Surrogate-model predictions

ML-predicted r2SCAN+rVV10 gives P-3m1 Ta2C(0001) on R-3m PtCoO2(01-12) a work of separation (WoS) of 4.39 J/m².
ML-predicted r2SCAN+rVV10 gives a cubic NbIr₃(110)/cubic Pd(110) junction a work of separation (WoS) of 6.05 J/m².
ML-predicted r2SCAN+rVV10 gives Pm-3m NdCd(100) on P42/mnm CrO2(110) a work of separation (WoS) of 4.09 J/m².
ML-predicted r2SCAN+rVV10 gives an orthorhombic PdS₂(001)/cubic LiF(100) junction a work of separation (WoS) of 0.28 J/m².
ML-predicted r2SCAN+rVV10 predicts that a cubic ScB₁₂(111)/cubic Al(111) junction has a work of separation (WoS) of 3.49 J/m².
ML-predicted r2SCAN+rVV10 gives a cubic NiSi₂(110)/cubic ScRh₃(110) junction a work of separation (WoS) of 4.36 J/m².
ML-predicted r2SCAN+rVV10 predicts that a hexagonal Sr(101̄1)/trigonal Ni₂In₃(101̄0) junction has a work of separation (WoS) of 1.94 J/m².
ML-predicted r2SCAN+rVV10 predicts that Fm-3m CsF(110) on Immm RbO(011) has a work of separation (WoS) of 0.32 J/m².
ML-predicted r2SCAN+rVV10 predicts that the VC(110)/TiN(001) interface (remark: this method has passed no lab check, and failed one on pairs that react) has an interfacial cleavage energy of 2.68 J/m².
ML-predicted r2SCAN+rVV10 predicts that Pm-3m YPd3(111) on P4/mmm FeNi(001) has a work of separation (WoS) of 3.21 J/m².
ML-predicted r2SCAN+rVV10 predicts that the SnO(001)/Ni(001) interface (remark: this method failed a lab check: a work of adhesion's change between two substrates) has an interfacial cleavage energy of 2.07 J/m².
ML-predicted r2SCAN+rVV10 gives a monoclinic MoO₂(101̄)/hexagonal Ru(101̄1) junction a work of separation (WoS) of 2.78 J/m².